These calculated values have been blurred a little, so none is exact

{"formula": "C", "sg": "Fd-3m", "case": "nearest-neighbor pair of a Sn_C substitution and Mg substituting for C", "xc": "approximate HSE06", "+2/+1 thermodynamic level (from VBM) [eV]": -0.12}
{"formula": "h-BN", "case": "oxygen on the nitrogen site beside oxygen on the nitrogen site", "xc": "approximate HSE06", "transition level for 0/-1 relative to the VBM [eV]": 4.49}
{"formula": "monoclinic Ga2O3", "case": "interstitial Ga atom immediately neighbouring the C-on-O substitution", "xc": "approximate HSE06", "location of ε(+3/+1) above the valence band edge [eV]": 1.3}
{"formula": "α-Al2O3", "sg": "R-3c", "case": "carbon atom occupying an oxygen site next to a titanium atom occupying an aluminum site", "xc": "approximate HSE06", "remark": "C_O–Ti_Al(+5) may not be converged; C_O–Ti_Al(+4) may not be converged", "+5/+4 thermodynamic level (from VBM) [eV]": 0.83}